Crystal	Symmetry	Case	Functional	Remark	Result
Au (111) on a TiO2-terminated SrTiO₃ (001) substrate	-	-	ML-r²SCAN+rVV10 with HSE06 band edges	-	electron barrier 0.9 eV
amorphous B44Si34Ca22 oxide	-	-	ML-r²SCAN with HSE06's shift	a learned potential made the glass; this method failed a lab check	estimated Tauc gap 7.0 eV
CuMn2InS4	I-42m	at 300 K	ML-DFT (r2SCAN)	-	isotopically pure lattice thermal conductivity 8 W/(m K)
GeSb₂Br₂	P-3m1, No. 164	H at an interstitial site (Hᵢ)	an ML model of the study of a defect (r²SCAN+rVV10, against HSE06's band edges)	further charges may be stable	defect's formation energy in mid-gap, under the growth that favours it 1.3 eV
Zn₈Al₈InAs₇S₈	P-3m1, No. 164	-	ML-r²SCANh	-	formation energy -0.8 eV/atom
cubic ZrO₂ (110)/ZrGeO₄ (001) heterojunction	-	-	ML-r²SCAN+rVV10 with HSE06 band edges	-	valence offset (film less substrate) 0.9 eV
Pd₃In₂Se₂	R-3m, No. 166	-	ML-DFT (r2SCAN)	-	bulk modulus 74 GPa
HfSiS/MoSe₂ monolayer contact	-	-	ML-r²SCAN+rVV10 with HSE06 band edges	this method failed a lab check	electron barrier 1.0 eV